Machine-learning estimates, not calculations

Q: What does ML-estimated HSE06 give for I<sub>O</sub>-P<sub>O</sub> in B4 ZnO?
A: The binding energy (positive if they attract) (I_O(+2) + P_O(+1) → I_O–P_O(+3)) is 0.27 eV.

Q: What does ML-HSE06 give for Br<sub>O</sub>-In<sub>Al</sub> in α-Al<sub>2</sub>O<sub>3</sub>?
A: The binding energy (positive if they attract) (Br_O(-1) + In_Al(-2) → Br_O–In_Al(-3)) is 0.8 eV.

Q: What does ML-predicted HSE06 give for Mn<sub>Si</sub>-Sn<sub>Si</sub> in β-Si<sub>3</sub>N<sub>4</sub>?
A: The binding energy (positive if they attract) (between neutral defects) is 0.09 eV.

Task: estimate the ML-predicted HSE06 result for Ba<sub>Ga</sub>-Cd<sub>Ga</sub> in hexagonal GaN.
Answer: binding energy (positive if they attract) (Ba_Ga(0) + Cd_Ga(-1) → Ba_Ga–Cd_Ga(-1)) 0.3 eV

Q: What does ML-estimated HSE06 give for Cl<sub>O</sub>-Li<sub>Ga</sub> in monoclinic Ga<sub>2</sub>O<sub>3</sub>?
A: The binding energy (positive if they attract) (Fermi level at mid-gap) is 1.67 eV.

Task: estimate the ML-estimated HSE06 result for B on C's site next to interstitial Li in 3C-SiC (F-43m).
Answer: binding energy (positive if they attract) (between neutral defects) 2.49 eV

Task: estimate the surrogate HSE06 result for Mo<sub>Al</sub>-Si<sub>Al</sub> in wurtzite AlN (P6<sub>3</sub>mc).
Answer: binding energy (positive if they attract) (Fermi level at the valence band's top) -1.69 eV

Task: estimate the ML-predicted HSE06 result for Cu<sub>Hf</sub>-F<sub>O</sub> in monoclinic HfO<sub>2</sub> (P2<sub>1</sub>/c).
Answer: binding energy (positive if they attract) (Fermi level at mid-gap) 1.13 eV

Task: estimate the estimated HSE06 result for N<sub>C</sub>-Li<sub>i</sub> in C (Fd-3m).
Answer: binding energy (positive if they attract) (N_C(0) + Li_i(+1) → N_C–Li_i(+1)) 1.38 eV

Task: estimate the ML-HSE06 result for S<sub>O</sub>-Y<sub>Hf</sub> in HfZrO<sub>4</sub> (Pc) (atomically ordered alloy).
Answer: binding energy (positive if they attract) (Fermi level at the host's own trapped hole's level) 1.04 eV

Q: What does ML-predicted HSE06 give for Al on Ga's site next to interstitial Sb in zinc-blende GaSb (F-43m)?
A: The binding energy (positive if they attract) (Al_Ga(0) + Sb_i(0) → Al_Ga–Sb_i(0)) is 0.23 eV.

Q: What does ML-estimated HSE06 give for As on O's site next to interstitial Cr in hexagonal La2O3 (P-3m1)?
A: The binding energy (positive if they attract) (As_O(0) + Cr_i(+2) → As_O–Cr_i(+2)) is 1 eV.

Q: What does ML-estimated HSE06 give for Ga<sub>O</sub>-Sn<sub>In</sub> in InGaZnO<sub>4</sub> (P2/m) (atomically ordered alloy)?
A: The binding energy (positive if they attract) (Ga_O(-1) + Sn_In(+1) → Ga_O–Sn_In(0)) is 0.84 eV.

Q: What does surrogate HSE06 give for F on O's site next to Sn on Zr's site in ZrSiO4 (I41/amd)?
A: The binding energy (positive if they attract) (Fermi level at the valence band's top) is -0.08 eV.

Q: What does surrogate HSE06 give for Ca<sub>Y</sub>-Zn<sub>Y</sub> in cubic Y<sub>2</sub>O<sub>3</sub>?
A: The binding energy (positive if they attract) (between neutral defects) is 0.96 eV.

Q: What does estimated HSE06 give for Zr<sub>Cd</sub>-Cu<sub>i</sub> in zinc-blende CdTe?
A: The binding energy (positive if they attract) (Fermi level at the valence band's top) is -0.53 eV.

Q: What does estimated HSE06 give for P<sub>Ge</sub>-Cl<sub>i</sub> in Ge-I?
A: The binding energy (positive if they attract) (P_Ge(+1) + Cl_i(0) + e⁻ → P_Ge–Cl_i(0)) is 0.68 eV.

Q: What does ML-HSE06 give for B<sub>Mg</sub>-P<sub>Mg</sub> in periclase (MgO)?
A: The binding energy (positive if they attract) (between neutral defects) is 3.12 eV.

Q: What does ML-estimated HSE06 give for P<sub>Si</sub>-Fe<sub>i</sub> in c-Si?
A: The binding energy (positive if they attract) (P_Si(+1) + Fe_i(0) → P_Si–Fe_i(+1)) is -0.01 eV.

Q: What does ML-predicted HSE06 give for Zn<sub>In</sub>-Fe<sub>i</sub> in bixbyite In<sub>2</sub>O<sub>3</sub> (Ia-3)?
A: The binding energy (positive if they attract) (between neutral defects) is 2.68 eV.

Q: What does ML-predicted HSE06 give for C<sub>Hf</sub>-Mo<sub>Hf</sub> in hafnon (HfSiO<sub>4</sub>)?
A: The binding energy (positive if they attract) (C_Hf(0) + Mo_Hf(+2) → C_Hf–Mo_Hf(+2)) is 0.72 eV.

Q: What does ML-predicted HSE06 give for Nb<sub>Si</sub>-Sn<sub>Si</sub> in α-quartz SiO<sub>2</sub>?
A: The binding energy (positive if they attract) (Nb_Si(0) + Sn_Si(0) → Nb_Si–Sn_Si(0)) is 0.23 eV.

Q: What does surrogate HSE06 give for Ba on In's site next to Be on In's site in zinc-blende InP (F-43m)?
A: The binding energy (positive if they attract) (Ba_In(+1) + Be_In(-1) → Ba_In–Be_In(0)) is 0.9 eV.

Task: estimate the estimated HSE06 result for Na on Zn's site next to interstitial F in zinc-blende ZnSe (F-43m).
Answer: binding energy (positive if they attract) (Fermi level at the conduction band's bottom) -0.03 eV

Task: estimate the estimated HSE06 result for Sn on Ga's site next to interstitial Li in zinc-blende GaAs (F-43m).
Answer: binding energy (positive if they attract) (Sn_Ga(+1) + Li_i(+1) + 2 e⁻ → Sn_Ga–Li_i(0)) -0.05 eV

Task: estimate the ML-predicted HSE06 result for Nb on Ti's site next to Ni on Ti's site in anatase TiO2 (I41/amd).
Answer: binding energy (positive if they attract) (Nb_Ti(+1) + Ni_Ti(-2) → Nb_Ti–Ni_Ti(-1)) 0.21 eV

Task: estimate the ML-predicted HSE06 result for N on B's site next to interstitial F in h-BN (P63/mmc).
Answer: binding energy (positive if they attract) (between neutral defects) 3.95 eV

Task: estimate the ML-predicted HSE06 result for C<sub>Ge</sub>-Ti<sub>Ge</sub> in quartz-type GeO<sub>2</sub>.
Answer: binding energy (positive if they attract) (C_Ge(0) + Ti_Ge(0) → C_Ge–Ti_Ge(0)) 0.22 eV

Q: What does estimated HSE06 give for Ca<sub>La</sub>-Fe<sub>La</sub> in rhombohedral LaAlO<sub>3</sub>?
A: The binding energy (positive if they attract) (Ca_La(-1) + Fe_La(0) → Ca_La–Fe_La(-1)) is 0.09 eV.

Q: What does ML-HSE06 give for C<sub>O</sub>-Lu<sub>Zr</sub> in monoclinic ZrO<sub>2</sub>?
A: The binding energy (positive if they attract) (between neutral defects) is 2.93 eV.

Task: estimate the ML-estimated HSE06 result for Ag<sub>Ga</sub>-Se<sub>As</sub> in CuAu-type InGaAs<sub>2</sub> (atomically ordered alloy).
Answer: binding energy (positive if they attract) (Ag_Ga(-1) + Se_As(+1) → Ag_Ga–Se_As(0)) 0.62 eV

Task: estimate the surrogate HSE06 result for Mg<sub>Sn</sub>-O<sub>Sn</sub> in α-SnO.
Answer: binding energy (positive if they attract) (between neutral defects) 0.46 eV